None of the values below was calculated or measured; each is a machine-learned estimate of what the named method would yield. Some random noise has been added.

The ML-r2SCAN+rVV10 value of the separation energy per unit area (after relaxation, impurity kept on the side that minimizes the energy) for NiAl(110) on WSi-ended W5Si3(110) (W5Si3 structure) with F at 14.2 atoms per nm² where the two meet (remark: this method has passed no lab check, and failed one on pairs that react) is about 0.65 J/m².
For the relaxed separation energy per unit area of the Cr(110)/Fe2P-type Pd2Si(11-21) junction incorporating 13.2 atoms of H per square nanometre (remark: not checked against measurements), ML-r2SCAN yields 1.7 J/m2.
The ML-r2SCAN value of the relaxed film-substrate work of separation for TiAl(101) on Ti-ended 211 MAX-type Ti2SnC(0001) with an amount of Cr equivalent to 0.40 ML where the two meet (remark: not checked against measurements) is about 2.8 J/m².
For InTaO4(010) (wolframite structure) coated with Pt(001), with H at a coverage of 0.46 ML at the boundary (remark: this method failed a lab check: a work of adhesion's change between two substrates), the work of separation after relaxation at the ML-r2SCAN+rVV10 level of theory is 1.0 J/m².
Within ML-r2SCAN+rVV10, the interfacial work of separation for W(110) on WSi2(110) (molybdenum disilicide structure) with a sheet density of 8.5e14 Zr atoms per cm² trapped beneath the film (remark: this method has passed no lab check, and failed one on pairs that react) comes to about 3.9 J/m².
For the Au(111)/TiSi2(010) (C49 structure) junction incorporating 0.89 ML of P (remark: this method has passed no lab check, and failed one on pairs that react), we find the ML-r2SCAN+rVV10 relaxed separation work to be 0.70 J/m2.
With the ML-r2SCAN functional, the relaxed work of separation (impurity left on the energetically preferred surface) for Ir(111) bonded to CaSnO3(001) (orthorhombic perovskite structure) with F at 2/3 monolayer coverage in between (remark: not checked against measurements) works out to about 1.8 J/m².
With ML-r2SCAN, the relaxed work of separation for a layer of TiN(001) on a substrate of Ta-ended 211 MAX-type Ta2AlC(0001) with H at 0.45 monolayer coverage sandwiched between them (remark: not checked against measurements) is 0.5 J/m2.
Applied to Cu(001) on ζ-Fe2N-type V2C(111) with 3/4 ML of F between them (remark: this method has passed no lab check, and failed one on pairs that react), ML-r2SCAN+rVV10 gives the relaxed work of separation as 0.8 J/m2.
ML-r2SCAN+rVV10 predicts the relaxed work of separation (cost per unit area of detaching the film, with the impurity on the more favourable face) for the Cr(110)/Ta-ended tungsten carbide-type TaN(0001) interface with a sheet density of 2.7e14 B atoms per cm² (remark: this method has passed no lab check, and failed one on pairs that react) to be 5.25 J/m2.
The ML-r2SCAN+rVV10 data give the work of separation after relaxation for the Ir(111)/OsB2(210) (ruthenium diboride structure) interface with O impurities at 1.0e15 cm⁻² (remark: this method has passed no lab check, and failed one on pairs that react) as 1.1 J/m².
Method: ML-r2SCAN+rVV10; property: film-substrate work of separation (including relaxation, with the impurity remaining on the surface where it is more stable); structure: the interface between CuZn(110) and wurtzite-type GaN(10-10) containing 9.1 atoms of H per square nanometre (remark: this method failed its lab check); value: 1.0 J/m2.
Checked the ML-r2SCAN work of separation (relaxed, with the impurity staying on whichever surface gives the lower energy) for an overlayer of TiN(001) on Hf-ended orthorhombic perovskite-type SrHfO3(101) with a sheet density of 9.0e14 C atoms per cm² at the buried interface (remark: not checked against measurements) and got 0.2 J/m².
Here the work of separation (relaxed, with the impurity staying on whichever surface gives the lower energy) for a film of Cr(110) on rock salt-type TiN(110) with 9.2 atoms of S per square nanometre at the interface (remark: not checked against measurements) is given by ML-r2SCAN as 1.4 J/m².
Property: relaxed work of separation (impurity left on the energetically preferred surface); system: an interface holding 10.5 atoms of O per square nanometre between Ni(111) and ilmenite-type ZnTiO3(0001) (remark: not checked against measurements); ML-r2SCAN value: about 0.2 J/m².
Using ML-r2SCAN+rVV10, we find that the separation energy per unit area (after relaxation, impurity kept on the side that minimizes the energy) for ThO2(111) (fluorite structure) coated with W(110), with H at 0.67 monolayer coverage at the boundary (remark: this method failed a lab check: a work of adhesion's change between two substrates) is 0.8 J/m².
The ML-r2SCAN number for the relaxed film-substrate work of separation of an overlayer of Ir(111) on PtCoO2(01-12) (delafossite structure) with S at 8.7 atoms per nm² at the buried interface (remark: not checked against measurements) is 0.69 J/m2.
With the ML-r2SCAN+rVV10 functional, the relaxed separation work for the Mo(110)-on-MnP-type PtSi(111) interface carrying 13.5 atoms/nm² of F (remark: this method has passed no lab check, and failed one on pairs that react) works out to about 0.67 J/m2.
